Surrogate-model predictions

According to ML-predicted r2SCAN+rVV10, Cmcm Pd3Te2(021) on Pbam Ru5Si3(100) has a separation work of 2.9 J m-2. According to ML-predicted r2SCAN+rVV10, hexagonal Ti2AlN (0001) grown on orthorhombic scandium aluminate (100) (remark: this method failed a lab check: work of separation) has a separation work of 2.8 J m-2. At the ML-predicted r2SCAN+rVV10 level, hexagonal Pm (0001) grown on tetragonal Pd4Se (001) shows a separation work of 4 J m-2. At the ML-predicted r2SCAN+rVV10 level, orthorhombic nickel monoboride (010) grown on cubic YPt3 (100) shows a separation work of 4.5 J m-2. At the ML-predicted r2SCAN+rVV10 level, cubic FeNi3 (100) grown on cubic strontium chloride (111) (remark: this method failed a lab check: work of separation) shows a separation work of 0.7 J m-2. At the ML-predicted r2SCAN+rVV10 level, cubic zinc selenide (110) grown on tetragonal zinc gallium telluride (100) shows a separation work of 0.2 J m-2. According to ML-predicted r2SCAN+rVV10, P63/mmc Be(10-11) on P-6m2 MoP(10-10) has a separation work of 2.3 J m-2. At the ML-predicted r2SCAN+rVV10 level, tetragonal cobalt distannide (100) grown on cubic ZrIr3 (111) shows a separation work of 2.7 J m-2. According to ML-predicted r2SCAN+rVV10, hexagonal Zr2InN (0001) grown on hexagonal manganese arsenide (10-11) has a separation work of 3.4 J m-2. According to ML-predicted r2SCAN+rVV10, Pmmn Cu3Sn(001) on I4/mcm Co2B(110) has a separation work of 3.4 J m-2. According to ML-predicted r2SCAN+rVV10, hexagonal ZrNi3 (0001) grown on tetragonal TaNi2 (001) has a separation work of 4.3 J m-2. According to ML-predicted r2SCAN+rVV10, hexagonal molybdenum mononitride (11-20) grown on rhombohedral Ba3P2O8 (0001) (remark: this method failed a lab check: work of separation) has a separation work of 1.3 J m-2.